Approximate values from a learned model for real and hypothetical materials (not calculations)

| compound | symmetry | case | theory | remark | result |
|---|---|---|---|---|---|
| Fm-3m LaS(100) on Fm-3m CaO(100) | - | - | ML-r2SCAN+rVV10 with HSE06 band edges | this method failed a lab check | n-type SBH 1.19 eV |
| HfNbSn intermetallic | P4/nmm, No. 129 | (110) slab | ML-r2SCAN meta-GGA | - | surface energy per unit area 1.66 J m-2 |
| CaVZn₂ intermetallic | P4/mmm, No. 123 | - | ML-r2SCAN meta-GGA | - | bulk modulus K 59 GPa |
| Sr3Nb2O7 | Cmcm | - | ML-r2SCAN meta-GGA | - | rigidity modulus 72 GPa |
| amorphous Al54Lu46 oxynitride with 28% N | - | - | ML-r2SCAN meta-GGA | a learned potential made the glass | ε_s 12.9 |
| Rh (001)–B-terminated NbB₂ (0001) interface | - | - | ML-r2SCAN+rVV10 | this method failed a lab check | separation work 5.22 J m-2 |
| Si3Al5 | Fmmm | - | ML-r2SCAN meta-GGA | - | rigidity modulus 35.4 GPa |
| SiScAlOxNy glass (Si:Sc:Al = 88:7:5, O:N = 65:35) | - | - | ML-r2SCAN meta-GGA | a learned potential made the glass | E_form -2.22 eV atom⁻¹ |
| HgW₃ intermetallic | Fm3̄m, No. 225 | one mercury and one tungsten atom with their lattice sites swapped, charge: 0 | ML-r2SCAN meta-GGA | - | defect formation energy E_form of a closely spaced antisite pair 2.22 eV |
| NaTiMo3Si8N16 | P-6m2 | - | ML-r2SCAN meta-GGA | - | rigidity modulus 63 GPa |
| Y₅Sn₂SbP₂(001) surface | Pmm2, No. 25 | - | ML-r2SCAN meta-GGA | - | surface energy per unit area 0.67 J m-2 |
| Sc₄Mn₅CuAgRh₃ | P2/m, No. 10 | - | ML-r2SCAN meta-GGA | - | plasma energy 2.27 eV |
| BaZnAlF7 | C2/c | - | ML-r2SCAN+U and HSE06 | - | static relative permittivity 9.0 |
| L12 CuAu₃ (100)/rhombohedral Cs₂O (0001) | - | - | ML-r2SCAN+rVV10 | this method failed a lab check | ideal work of separation (W_sep) 0.67 J m-2 |
| HfZn₂/Si (110) stack, with segregated Ti | - | - | ML-r2SCAN with HSE06 band edges | this method failed a lab check | n-type SBH 0.35 eV |
| SmPt2Ba2 | P4/nmm | (103) surface | ML-r2SCAN meta-GGA | - | work function φ 2.41 eV |
| CuZn/amorphous ZrO₂ interface | - | - | ML-r2SCAN meta-GGA | a learned potential made the glass | unrelaxed W_ad 0.99 J m-2 |
| Rb₄TeO₄ | P1̄, No. 2 | - | ML-r2SCAN meta-GGA | - | predicted electronic band gap 2.76 eV |
| Ni3B on O-terminated diamond(111) | - | - | ML-r2SCAN with HSE06 band edges | this method failed a lab check | n-type SBH 3.22 eV |
| In₀.₉₃₇₅Al₀.₀₆₂₅P/In₀.₄₃₇₅Al₀.₄₃₇₅Ga₀.₁₂₅As₀.₁₈₇₅P₀.₈₁₂₅ heterostructure, coherently strained to (110)-oriented ZnSe | - | - | ML-HSE06 + SOC | this method failed a lab check | conduction band offset ΔE_c (positive if lower in the first layer) 0.24 eV |
| Sc₂NbVB₈Rh₃ | R3m, No. 160 | - | ML-r2SCAN meta-GGA | - | resistivity ρ at 300 K 40.7 uOhm cm |
| two-layer AcOs₂ slab | - | - | ML-r2SCAN+rVV10 | this method failed a lab check | work of adhesion (W_ad) 0.422 J m-2 |
| In₀.₁₈₇₅Al₀.₃₇₅Ga₀.₄₃₇₅As/In₀.₈₇₅Ga₀.₁₂₅As₀.₁₈₇₅P₀.₈₁₂₅ heterostructure, coherently strained to (110)-oriented InP | - | - | ML-HSE06 + SOC | this method failed a lab check | valence band offset ΔE_v (positive if lower in the second layer) 0.24 eV |
| YCAt | C2/m, No. 12 | - | ML-optB86b-vdW | - | ΔH_f -0.80 eV atom⁻¹ |